Machine-learning estimates, not calculations

film of hexagonal Ti(0001) on B₂₇-TiB(101); surrogate r2SCAN+rVV10; work of separation (WoS): 5.57 J/m^2